A fitted model's guesses for real and hypothetical materials

ML-r2SCAN+U predicts that orthorhombic SrCu₂O₃ (space group Pmmn) has a formation energy of -1.6 eV/atom.

ML-r2SCAN+U on a learned potential's paths gives O migration by the vacancy mechanism in EuNiIO6 (space group P312) (path: the easiest) a migration barrier of 1.0 eV.

ML-r2SCAN+rVV10 gives a neutral F vacancy in Sr4Mg2Au3Cl12F9 (space group P21/m) (F-rich) a formation energy of 3.6 eV.

ML-PBEsol gives monoclinic Sr₂Ca₃Hf₆Mn₃B₄Se₂₆ (space group P2₁/c) an estimated band gap of 0.5 eV.

ML-RPBE gives the (312̄) monoclinic Na₂Te surface (space group P2₁/c) a surface energy of 0.1 J/m2.

ML-r2SCAN, quasi-harmonic to first order predicts that trigonal Y₅Hf₅Nb₆ (space group P3) has a mean linear thermal expansion at 300 K by r2SCAN of 8 10⁻⁶/K.

ML-r2SCAN gives PtSn15C16 (space group Cm) a bulk modulus of 117 GPa.

ML-r2SCAN+U gives triclinic LaBi₇In₈O₂₄ (space group P1) an electronic permittivity of 5.3.

ML-r2SCAN+rVV10 gives P-4m2 Ga2AsP(001) [zincblende (100)] on R-3m RbYS2(10-14) (remark: this method failed a lab check) a work of separation of 0.8 J/m².

ML-r2SCAN+U predicts that the (201̄) monoclinic La₃SmFe₄O₁₂ surface (space group Pm) (remark: 4f levels left out) has an ionization potential of 5.4 eV.

ML-r2SCAN gives Mn and Ir on each other's sites in Mn5Ir2S7 (space group Cc) (charge: 0) an energy to exchange two nearby atoms of 0.4 eV.

ML-PBEsol predicts that the (001) surface of TiZn (space group P4/mmm) has a work function of 4.2 eV.